At the ML-r2SCAN+rVV10 shifted to the HSE06 gap level, GdLaBr$_{6}$ (C2) shows a reciprocal dispersive power of 34.0.
According to ML-r2SCAN+rVV10 shifted to the HSE06 gap, AsOF$_{3}$ (Pc) has a reciprocal dispersive power of 67.
At the ML-r2SCAN+rVV10 shifted to the HSE06 gap level, C$_{16}$H$_{12}$ClFO$_{2}$Te (P-1) shows a reciprocal dispersive power of 14.1.
At the ML-r2SCAN shifted to the HSE06 gap level, LiGaAlSbO6 (Pna21) shows a reciprocal dispersive power of 50.3.
According to ML-r2SCAN+U+rVV10 shifted to the HSE06 gap, CsAgCoBr$_{4}$ (P6$_{3}$/m) has a reciprocal dispersive power of 23.9.
At the ML-r2SCAN shifted to the HSE06 gap level, CaZnP$_{2}$O$_{7}$ (P2$_{1}$/c) shows a reciprocal dispersive power of 78.
At the ML-r2SCAN shifted to the HSE06 gap level, Cu2SiO3 (Cmc21) shows a reciprocal dispersive power of 18.4.
According to ML-r2SCAN+rVV10 shifted to the HSE06 gap, KAlSnO$_{4}$ (C2/c) has a reciprocal dispersive power of 49.2.
According to ML-r2SCAN shifted to the HSE06 gap + spin-orbit coupling, LuY(PO4)2 (I-4m2) has a reciprocal dispersive power of 71.
According to ML-r2SCAN+rVV10 shifted to the HSE06 gap, Cs$_{2}$Zr(BO$_{3}$)$_{2}$ (R-3m) has a reciprocal dispersive power of 49.0.
According to ML-r2SCAN+rVV10 shifted to the HSE06 gap, NaH$_{3}$W$_{6}$Se$_{11}$S$_{3}$ (P-1) has a reciprocal dispersive power of 7.3.
At the ML-r2SCAN+rVV10 shifted to the HSE06 gap level, C5H7N3Sb (P21/c) shows a reciprocal dispersive power of 15.9.